Q: What does ML-r2SCAN give for Mg2Au4Ga3Sb (space group P-4m2)?
A: The imaginary part of the interband dielectric function at 5 eV is 4.4.

Task: estimate the ML-r2SCAN+rVV10 shifted to the HSE06 gap result for BiSbBr6 (space group C2, #5).
Answer: photon energy hν at the 10 per micron onset of direct absorption 3.4 eV

Task: estimate the ML-r2SCAN result for barium vanadium nitride (BaVN3) (space group P1, #1).
Answer: cell volume per atom 15 Å3/atom

Q: What does ML-r2SCAN+U+rVV10 give for nickel cobalt lanthanum oxide (NiCoLaO5) (space group P2_1/c, #14)?
A: The predicted smallest direct gap is 0.8 eV.

Task: estimate the ML-r2SCAN result for PtGeO4 (space group I41md).
Answer: max. thickness-mode k² 0.1 %

Q: What does ML-r2SCAN give for the Hf-Mg-Sn-Pd compound Hf2Mg9Sn4Pd4 (space group Cmm2, #35)?
A: The transverse sound velocity is 2.4 km/s.

Q: What does ML-r2SCAN+U give for FeNi2AsO6 (space group P1, #1)?
A: The maximum phonon gap is 11 cm⁻¹.

Task: estimate the ML-r2SCAN result for Ti2MgSb2P2 (space group P4/nmm, #129).
Answer: cell volume per atom 20 Å3/atom

Task: estimate the ML-HSE06 result for strontium tin sulfide (Sr3SnS4) (space group R3m, #160).
Answer: refractive index 2.4

Q: What does ML-r2SCAN give for BaLaGe2Rh (space group P2/m, #10)?
A: The Poisson ratio is 0.31.

Task: estimate the ML-r2SCAN result for the (10-10) facet of aluminum rhodium germanide (AlRhGe) (space group P-62m, #189).
Answer: average surface stress (f_xx + f_yy)/2 (positive in tension) 1.7 N/m

Q: What does ML-r2SCAN give for the Ca-Ir-Ga compound Ca2IrGa12 (space group P4/mmm, #123)?
A: The C12 is 49 GPa.

Task: estimate the ML-r2SCAN result for Ca6TiGe8Sb4Ru2Rh3 (space group P-6, #174).
Answer: imaginary part of the interband dielectric function at 3 eV 14

Q: What does ML-r2SCAN+U give for Ra4Y2V2O11 (space group Pmc21)?
A: The T_Debye is 359 K.

Task: estimate the ML-r2SCAN result for zirconium molybdenum oxide (Zr5Mo6O) (space group Immm, #71).
Answer: density of states at the Fermi level 0.7 per eV per atom

Task: estimate the ML-r2SCAN result for strontium mercury tin oxide (Sr15HgSn8O32) (space group R3, #146).
Answer: effective mass of electrons along the crystallographic c axis 0.5 m₀